# Properties predicted by machine learning for real and hypothetical materials

## monolayer MoSSe (Se side down) on Td-MoTe2
ML-r2SCAN+rVV10 with HSE06 band edges results
remark: this method failed a lab check
electron injection barrier: 1.1 eV

## single-layer tin disulfide contacted by Td-MoTe2
ML-r2SCAN+rVV10 with HSE06 band edges results
remark: this method failed a lab check
electron injection barrier: 0.3 eV

## monolayer SnS2 on Sb(0001)
ML-r2SCAN+rVV10 with HSE06 band edges results
remark: this method failed a lab check
electron injection barrier: 0.2 eV

## single-layer MoSi2N4 contacted by iridium oxide (110)
ML-r2SCAN+rVV10 with HSE06 band edges results
remark: this method failed a lab check
electron injection barrier: 1.6 eV

## single-layer tungsten diselenide contacted by zirconium nitride (100)
ML-r2SCAN+rVV10 with HSE06 band edges results
remark: this method failed a lab check
electron injection barrier: 0.3 eV

## single-layer zirconium trisulfide contacted by rhodium(111)
ML-r2SCAN+rVV10 with HSE06 band edges results
remark: this method failed a lab check
electron injection barrier: 0.3 eV

## monolayer MoSSe (S side down) on Pb(100)
ML-r2SCAN+rVV10 with HSE06 band edges results
remark: this method failed a lab check
electron injection barrier: 0.3 eV

## monolayer Bi2Se3 on CoSi2(110)
ML-r2SCAN+rVV10 with HSE06 band edges results
remark: this method failed a lab check
electron injection barrier: -0.6 eV

## single-layer α-In2Se3 (tetrahedral indium down) contacted by Ti2CCl2
ML-r2SCAN+rVV10 with HSE06 band edges results
remark: this method failed a lab check
electron injection barrier: 0.7 eV

## single-layer gallium(II) sulfide contacted by bismuth(0001)
ML-r2SCAN+rVV10 with HSE06 band edges results
remark: this method failed a lab check
electron injection barrier: 0.5 eV

## single-layer indium monoselenide contacted by palladium(100)
ML-r2SCAN+rVV10 with HSE06 band edges results
remark: this method failed a lab check
electron injection barrier: 0.6 eV

## single-layer α-In2Se3 (octahedral indium down) contacted by rhodium(100)
ML-r2SCAN+rVV10 with HSE06 band edges results
remark: this method failed a lab check
electron injection barrier: -0.1 eV

## monolayer PtS2 on TaC(100)
ML-r2SCAN+rVV10 with HSE06 band edges results
remark: this method failed a lab check
electron injection barrier: 0.7 eV

## single-layer zirconium diselenide contacted by niobium disulfide
ML-r2SCAN+rVV10 with HSE06 band edges results
remark: this method failed a lab check
electron injection barrier: 1.0 eV

## monolayer GaSe on TiN(100)
ML-r2SCAN+rVV10 with HSE06 band edges results
remark: this method failed a lab check
electron injection barrier: 0.3 eV

## monolayer GaS on HfN(100)
ML-r2SCAN+rVV10 with HSE06 band edges results
remark: this method failed a lab check
electron injection barrier: 0.6 eV

## single-layer gallium telluride contacted by ruthenium(10-10)
ML-r2SCAN+rVV10 with HSE06 band edges results
remark: this method failed a lab check
electron injection barrier: 0.8 eV

## single-layer tin monoxide contacted by ruthenium dioxide (110)
ML-r2SCAN+rVV10 with HSE06 band edges results
remark: this method failed a lab check
electron injection barrier: 2.3 eV

## single-layer hafnium disulfide contacted by zirconium silicon sulfide
ML-r2SCAN+rVV10 with HSE06 band edges results
remark: this method failed a lab check
electron injection barrier: 0.3 eV

## monolayer GaSe on W(100)
ML-r2SCAN+rVV10 with HSE06 band edges results
remark: this method failed a lab check
electron injection barrier: 1.7 eV

## single-layer MoSSe (S side down) contacted by magnesium(0001)
ML-r2SCAN+rVV10 with HSE06 band edges results
remark: this method failed a lab check
electron injection barrier: 0.3 eV

## single-layer lead iodide contacted by cobalt(0001)
ML-r2SCAN+rVV10 with HSE06 band edges results
remark: this method failed a lab check
electron injection barrier: 0.0 eV

## single-layer palladium diselenide contacted by graphite
ML-r2SCAN+rVV10 with HSE06 band edges results
remark: this method failed a lab check
electron injection barrier: 1.0 eV

## single-layer bismuth oxyiodide contacted by silver(111)
ML-r2SCAN+rVV10 with HSE06 band edges results
remark: this method failed a lab check
electron injection barrier: -0.6 eV

## single-layer gallium selenide contacted by graphite
ML-r2SCAN+rVV10 with HSE06 band edges results
remark: this method failed a lab check
electron injection barrier: 1.2 eV

## single-layer tungsten disulfide contacted by silver(100)
ML-r2SCAN+rVV10 with HSE06 band edges results
remark: this method failed a lab check
electron injection barrier: 0.5 eV

## monolayer phosphorene on Ru(11-20)
ML-r2SCAN+rVV10 with HSE06 band edges results
remark: this method failed a lab check
electron injection barrier: 0.7 eV

## single-layer arsenene contacted by tantalum(110)
ML-r2SCAN+rVV10 with HSE06 band edges results
remark: this method failed a lab check
electron injection barrier: 1.0 eV

## single-layer zirconium diselenide contacted by iridium(111)
ML-r2SCAN+rVV10 with HSE06 band edges results
remark: this method failed a lab check
electron injection barrier: 0.5 eV

## single-layer molybdenum disulfide contacted by zinc(0001)
ML-r2SCAN+rVV10 with HSE06 band edges results
remark: this method failed a lab check
electron injection barrier: 0.4 eV

## single-layer MoSSe (S side down) contacted by aluminum(100)
ML-r2SCAN+rVV10 with HSE06 band edges results
remark: this method failed a lab check
electron injection barrier: 0.4 eV

## single-layer molybdenum disulfide contacted by molybdenum(110)
ML-r2SCAN+rVV10 with HSE06 band edges results
remark: this method failed a lab check
electron injection barrier: 0.8 eV